Surrogate-model predictions

With ML-r2SCAN+rVV10, we obtain for Fddd TiSi2(111) on P63/mmc Co(10-11) a W_sep of 4.18 J m⁻².
With ML-r2SCAN+rVV10, we obtain for a 413 MAX phase AlTi₄N₃(0001)/rock-salt ThSe(100) stack a W_sep of 2.36 J m⁻².
With ML-r2SCAN+rVV10, we obtain for an orthorhombic K₂Se₃(100)/tetragonal ZnGeP₂(110) stack a W_sep of 0.77 J m⁻².
Calculations on a monoclinic TaS₃(101̄)/hexagonal CuS(0001) stack with ML-r2SCAN+rVV10 yield a W_sep of 0.63 J m⁻².
Calculations on a cubic LuRh₂(111)/monoclinic ZnSiO₃(100) stack with ML-r2SCAN+rVV10 (remark: this method failed a lab check: work of separation) yield a W_sep of 3.63 J m⁻².
With ML-r2SCAN+rVV10, we obtain for a cubic Li₂Se(111)/rhombohedral Bi₂Se₃(0001) stack a W_sep of 0.37 J m⁻².
Calculations on a cubic LaNi₂(110)/hexagonal Ti(0001) stack with ML-r2SCAN+rVV10 yield a W_sep of 3.73 J m⁻².
Calculations on a L12 ThRh₃(100)/tetragonal MnO₂(100) stack with ML-r2SCAN+rVV10 (remark: this method failed a lab check: work of separation) yield a W_sep of 2.83 J m⁻².